Machine-learning estimates, not calculations

Cr at an interstitial site directly beside one Sn atom in place of a host Si atom in low quartz (SiO2) was studied in ML-predicted HSE06 (remark: shallow levels aren't counted), where its thermodynamic +1/0 level above the valence band equals 3.77 eV.
Ga on the Zn site beside B substituting for Zn in crystalline InGaZnO4, with Ga and Zn ordered in rows was studied in surrogate HSE06, where its binding energy with pair and constituents neutral equals -0.24 eV.